# Approximate values from a learned model

ML-r2SCAN meta-GGA gives orthorhombic YIrB<sub>4</sub> (yttrium iridium boride) (space group Cmmm) a ħω_p (intraband, unscreened) of 3.82 eV. ML-r2SCAN meta-GGA gives cubic Fe<sub>3</sub>O (iron oxide) (space group Pm-3m) a ħω_p (intraband, unscreened) of 3.83 eV.